Estimates for ideal, clean interfaces

orthorhombic OsAs₂ (010)/cubic ZnFe₂O₄ (111) / ML-estimated r2SCAN+rVV10 / interface separation energy 1.33 J/m²
Pnma YScO3(100) on Cmce BaSiN2(010) / ML-estimated r2SCAN+rVV10 / interface separation energy 0.64 J/m²
tetragonal ZrSiS (001)/orthorhombic ZnO₂H₂ (101) / ML-estimated r2SCAN+rVV10 (remark: this method failed a lab check: work of separation) / interface separation energy 0.55 J/m²
orthorhombic YGe (010)/hexagonal YSi₂ (112̄0) / ML-estimated r2SCAN+rVV10 / interface separation energy 1.58 J/m²
monoclinic Ir₄Si₅ (001)/trigonal Te (101̄0) / ML-estimated r2SCAN+rVV10 (remark: this method failed a lab check: work of separation) / interface separation energy 1.41 J/m²
orthorhombic WTe₂ (001)/trigonal MgCl₂ (0001) / ML-estimated r2SCAN+rVV10 (remark: this method failed a lab check: work of separation) / interface separation energy 0.2 J/m²
cubic PrHg (110)/rhombohedral BaSnF₆ (112̄0) / ML-estimated r2SCAN+rVV10 (remark: this method failed a lab check: work of separation) / interface separation energy 1.54 J/m²
Ni(001) on NbB(111) (CrB structure) / ML-estimated r2SCAN+rVV10 (remark: this method has passed no lab check, and failed one on pairs that react) / work of interfacial separation per unit area 4.59 J/m²
orthorhombic YGe₃ (010)/hexagonal Tm (101̄0) / ML-estimated r2SCAN+rVV10 / interface separation energy 3.28 J/m²
interface between Na (110) and O-terminated PtCoO₂ (011̄1) / ML-estimated r2SCAN+rVV10 (remark: this method has passed no lab check, and failed one on pairs that react) / work of interfacial separation per unit area 1.83 J/m²
hexagonal BN (0001)/cubic RuTe₂ (111) / ML-estimated r2SCAN+rVV10 / interface separation energy 0.33 J/m²
monoclinic Pd₇Se₂ (100)/orthorhombic Si₂N₂O (100) / ML-estimated r2SCAN+rVV10 (remark: this method failed a lab check: work of separation) / interface separation energy 2.23 J/m²
cubic Au (110)/cubic LuMg (110) / ML-estimated r2SCAN+rVV10 / interface separation energy 3.64 J/m²
P63/m Nb3S4(10-10) on R-3m CuInO2(11-20) / ML-estimated r2SCAN+rVV10 (remark: this method failed a lab check: work of separation) / interface separation energy 1.59 J/m²
tetragonal V₈N (100)/orthorhombic NiB (010) / ML-estimated r2SCAN+rVV10 / interface separation energy 5.23 J/m²
R-3m Bi(01-12) on Fm-3m Rb2Se(111) / ML-estimated r2SCAN+rVV10 (remark: this method failed a lab check: work of separation) / interface separation energy 0.25 J/m²